Compound, Symmetry, Functional, Reflectance (550 nm) [%]
Ga2Zn9In3, Immm, ML-DFT (r2SCAN), 86.2